Machine-learning estimates, not calculations

Within estimated r2SCAN+rVV10, Be(0001) on In2O3(110) (bixbyite structure) (remark: this method failed a lab check: a work of adhesion's change between two substrates) is found to have a work of separation of 2.56 J m-2.
Within estimated r2SCAN+rVV10, FeAs2 (001) with a Tm (0001) overlayer (remark: this method failed a lab check: work of separation) is found to have a work of separation of 3.71 J m-2.
Ta2Ni (211) with a Ni3P (100) overlayer was studied in estimated r2SCAN+rVV10, where its work of separation equals 5.18 J m-2.
Within estimated r2SCAN+rVV10, WC (10-11) with a CoSi2 (111) overlayer is found to have a work of separation of 3.66 J m-2.
CoAl (110) bonded to NbSi2 (0001) was studied in estimated r2SCAN+rVV10 (remark: this method has passed no lab check, and failed one on pairs that react), where its work of separation equals 4.06 J m-2.
ZrCoBi (100) with a WB (112) overlayer was studied in estimated r2SCAN+rVV10 (remark: this method failed a lab check: work of separation), where its work of separation equals 3.43 J m-2.
Within estimated r2SCAN+rVV10, LaRh (010) with a V2AlC (0001) overlayer is found to have a work of separation of 2.82 J m-2.
Within estimated r2SCAN+rVV10, Zr3Te (101) with a PdCoO2 (0001) overlayer is found to have a work of separation of 4.49 J m-2.
FeAs2 (010) with a Co2Al9 (001) overlayer was studied in estimated r2SCAN+rVV10 (remark: this method failed a lab check: work of separation), where its work of separation equals 2.12 J m-2.
Within estimated r2SCAN+rVV10, Al (111) with a Mo3B2 (110) overlayer is found to have a work of separation of 3.97 J m-2.
Within estimated r2SCAN+rVV10, CsAgO (100) with an AuZn (111) overlayer (remark: this method failed a lab check: work of separation) is found to have a work of separation of 0.73 J m-2.
Pm-3m Ni3Si(111) on P63/mmc AuSn(0001) was studied in estimated r2SCAN+rVV10, where its work of separation equals 2.71 J m-2.
Within estimated r2SCAN+rVV10, AuSn4 (001) with a Hf (0001) overlayer is found to have a work of separation of 2.83 J m-2.
Sn (100) bonded to Ta3N5 (110) was studied in estimated r2SCAN+rVV10 (remark: this method failed its lab check), where its work of separation equals 0.91 J m-2.
NdTe (100) with a Cu3Sn (021) overlayer was studied in estimated r2SCAN+rVV10, where its work of separation equals 1.35 J m-2.
Within estimated r2SCAN+rVV10, Cs2S3 (110) with a Ni2B (110) overlayer (remark: this method failed a lab check: work of separation) is found to have a work of separation of 0.95 J m-2.
Within estimated r2SCAN+rVV10, P63/mmc PdTe(0001) on Fd-3m Si(111) (remark: this method failed a lab check: work of separation) is found to have a work of separation of 2.37 J m-2.
ScPt3 (100) with a Mo3Ge (100) overlayer was studied in estimated r2SCAN+rVV10, where its work of separation equals 4.23 J m-2.
Within estimated r2SCAN+rVV10, VB (001) with an InTe (111) overlayer is found to have a work of separation of 1.77 J m-2.
PbS (100) with a ThN (100) overlayer was studied in estimated r2SCAN+rVV10 (remark: this method failed a lab check: work of separation), where its work of separation equals 1.38 J m-2.
Within estimated r2SCAN+rVV10, Tl (0001) bonded to RuSi (110) (remark: this method has passed no lab check, and failed one on pairs that react) is found to have a work of separation of 1.44 J m-2.
Pm-3m TiIr3(110) on Pm-3m HfRu(110) was studied in estimated r2SCAN+rVV10, where its work of separation equals 5.11 J m-2.
P42/mnm TaO2(100) on Pm-3m MgAg(110) was studied in estimated r2SCAN+rVV10, where its work of separation equals 1.01 J m-2.
NbP (001) with a HfSiS (001) overlayer was studied in estimated r2SCAN+rVV10, where its work of separation equals 2.33 J m-2.